Learned estimates of DFT results for real and hypothetical materials (not calculations).

Within ML-DFT-HSE06, the (101) surface of Li2SrGeS4 [I-42m] (from the bulk band edges) is found to have an ionization energy of 5.25 eV. The (001) surface plane of CdP₂O₆ [P2₁/c] (from the bulk band edges) was studied in ML-DFT-r2SCAN, where its ionization energy equals 9.09 eV. Within ML-DFT-HSE06, the (101̄) surface plane of Hf₂SnO₅ [P2₁/c] (from the bulk band edges) is found to have an ionization energy of 5.74 eV. Within ML-r²SCAN+rVV10, the (101̄3) surface plane of LiIrSe₂ [P3̄m1] (from the bulk band edges) is found to have an ionization energy of 4.73 eV.